formula  space group  case  functional  defect formation energy E_form of a closely spaced antisite pair [eV]
Sb4Te3S3  Pmc21  S and Te on each other's sites, charge: 0  ML-r²SCAN+rVV10  -0.09